Machine-learning estimates, not calculations

[ML-predicted r2SCAN+rVV10] LaAsTe(101) grown on LaSeF(10-10): W_sep = 0.58 J/m^2
[ML-predicted r2SCAN+rVV10] Co2AlSi2(0001) grown on Rh(110): W_sep = 4.78 J/m^2
[ML-predicted r2SCAN+rVV10] Pm-3m YPt3(100) on I41md NbAs(103): W_sep = 3.13 J/m^2
[ML-predicted r2SCAN+rVV10] P63/mmc Zr2InN(10-10) on Fm-3m Rb2O(110) (remark: this method failed a lab check: work of separation): W_sep = 0.51 J/m^2